These calculated values have been blurred a little, so none is exact

* litharge-type SnO, He interstitial in charge state 0: approximate HSE06 activation energy for migration (within the (0 0 1) plane) 0.3 eV